Surrogate-model predictions

Calculations on tetragonal Sr4P2O(110) with a cubic CoSi2(111) overlayer with surrogate r2SCAN+rVV10 (remark: this method failed a lab check: work of separation) yield a work of separation of 0.93 J/m².

Calculations on the Al(111)–YTaO4(−111) interface with surrogate r2SCAN+rVV10 (remark: this method failed a lab check: a work of adhesion's change between two substrates) yield a work of separation of 0.9 J/m².